The following values are all machine-learning estimates of the named functional's results, rather than calculations or measurements. Some random noise has been added.

We report the ML-estimated DFT (r2SCAN) segregation energy (final minus initial energy as the dopant leaves the semiconductor interior for the best interface site) for Mn at an interstitial site where a-In0.9P0.1O1.6 meets Si(001) (remark: an idealized interface; a learned potential made the glass) as about -0.3 eV.
For a Ca substitutional on Ge adjacent to a Hf substitutional on Ge in zinc-blende SiGe (ordered alloy structure), the binding energy Eb (> 0 is attractive) for neutral pair from neutral constituents at the ML-estimated hybrid DFT (HSE06) level of theory is about 0.5 eV.
The ML-estimated DFT (r2SCAN) result for the relaxed work of separation (cost per unit area of detaching the film, with the impurity on the more favourable face) of LaOBr(001) (matlockite type) coated with Cd(0001), with 3.5 atoms/nm² of C at the boundary (remark: not checked against measurements) is about 0.1 J/m².
ML-estimated hybrid DFT (HSE06) | P on Ce's site next to interstitial Na in ceria (CeO2) (Fm-3m) | pairing energy for neutral defects (positive = bound) | 1.6 eV
Q: What is the ML-estimated hybrid DFT (HSE06) pairing energy (positive means attraction) for neutral defects for a pair made of F on the O site and Si on the Y site in C-type Y₂O₃? A: about 0.65 eV.
Question: For interstitial Mn next to interstitial Zn in alpha-SnO (P4/nmm), what is the binding energy (positive if they attract) (between neutral defects) in ML-estimated hybrid DFT (HSE06)? Answer: 0.0 eV.
Density functional theory with ML-estimated hybrid DFT (HSE06) puts the binding energy (positive if they attract) (between neutral defects) for interstitial Au next to interstitial C in hexagonal La2O3 (P-3m1) at about 2.29 eV.
